Estimated by a model fitted to DFT

At the ML-predicted HSE level, a nearest-neighbor N_O–Ag_Ge pair in alpha-quartz germanium dioxide (space group P3_121, no. 152) shows a binding energy for Ag_Ge′ + N_O^× → (Ag_Ge–N_O)′ (positive if bound) of 2.14 eV.